Surrogate-model predictions

Calculations on V3Si (110) on ZrMo2 (111) with ML-predicted r2SCAN+rVV10 yield a work of separation of 5.39 J/m2.